compound & symmetry & method & remark & result \\
\hline
Sr$_5$Tc$_6$ (010) surface & Cmmm & an ML model of the study of adsorption in HSE06+D4 (starting from r²SCAN's structures) & - & CO adsorption energy (HSE06+D4) -1.58 eV \\
LaZn$_2$GaCu$_2$O$_6$ & Imma & ML-r2SCAN meta-GGA & without LO-TO splitting & maximum zone-center phonon frequency (no LO-TO splitting) 701 cm-1 \\
Ti$_3$Pt electrode on a-SiO$_2$ & - & ML-r2SCAN meta-GGA & a learned potential made the glass & unrelaxed W$_{sep}$ 2.79 J/m² \\
BeSeS$_3$ (10$\bar{1}$0) surface & R3c & ML-r²SCAN+rVV10 & - & specific surface energy 0.22 J/m² \\
film of rhombohedral KBiS$_2$(10$\bar{1}$4) on cubic Cu(111) & - & ML-r²SCAN+rVV10 & this method failed a lab check & ideal work of separation 1.21 J/m² \\
Al$_3$Bi$_2$Pt$_{16}$Rh$_{18}$ & P2 & ML-r2SCAN meta-GGA & - & shear elastic modulus 88 GPa \\
amorphous SiO$_2$/HfO$_2$ interface modified by an oxide layer of 75 at.% Lu and 25 at.% Ag on a cation basis & - & ML-r2SCAN meta-GGA & a learned potential made the glass; this method failed a lab check; the HfO2 is largely crystalline & ΔV$_T$ -0.592 V \\
amorphous GeTeSe (atomic ratio Ge:Te:Se = 39:16:45) & - & ML-r²SCAN+rVV10 & a learned potential made the glass & gravimetric density 4.69 g cm⁻³ \\